Values estimated by a neural network for real and hypothetical materials.

GaTlTaAsO8 (P-1), neutral arsenic vacancy (VAs), As-rich; ML-DFT (r2SCAN); E_form 9.63 eV